Estimated by a model fitted to DFT

formula	theory	remark	work of separation [J/m²]
Fm-3m YH2(111) on I-42d CuGaS2(101)	ML-r²SCAN+rVV10	this method failed a lab check: work of separation	1.53
tantalum(110) on Mo5Ge3(110)	ML-r²SCAN+rVV10	-	4.45
Fd-3m HfW2(110) on R-3m AgScO2(01-12)	ML-r²SCAN+rVV10	this method failed a lab check: work of separation	2.64
platinum diselenide (0001) on YCo5(0001)	ML-r²SCAN+rVV10	-	1.98
magnesium fluoride (110) on indium(I) bromide (110)	ML-r²SCAN+rVV10	-	0.62
Ta4N5(001) on tantalum arsenide (001)	ML-r²SCAN+rVV10	-	3.54
Fm-3m LaSe(100) on P63mc AlN(10-10)	ML-r²SCAN+rVV10	this method failed a lab check: work of separation	1.2
tin(110) on CuAu(101)	ML-r²SCAN+rVV10	-	1.83
cesium oxide (0001) on rhombohedral molybdenum disulfide (0001)	ML-r²SCAN+rVV10	-	0.4
cobalt digermanide (201) on trivanadium silicide (110)	ML-r²SCAN+rVV10	-	4.26
lithium(110) on Cu6Sn5(001)	ML-r²SCAN+rVV10	-	1.99
Nb4AlC3(0001) on ytterbium disilicide (11-20)	ML-r²SCAN+rVV10	-	3.15